Zr5Si2Bi in I4/mcm by ML-DFT (r2SCAN) => plasma frequency 2.47 eV
NaTaO3/BiGaO3 heterojunction on KTaO3(001) by an ML model of a dielectric-dependent hybrid with spin–orbit coupling (remark: this method failed a lab check) => hole barrier from the first layer into the second -0.96 eV
monolayer Bi2Te3 on MoSi2(110) by ML-r2SCAN+rVV10 with HSE06 band edges (remark: this method failed a lab check) => electron barrier -0.73 eV
amorphous SiO2/HfO2 with an oxide layer of 50% Ta and 50% Te by ML-DFT (r2SCAN) (remark: a learned potential made the glass; this method failed a lab check; the HfO2 is largely crystalline) => threshold shift -0.670 V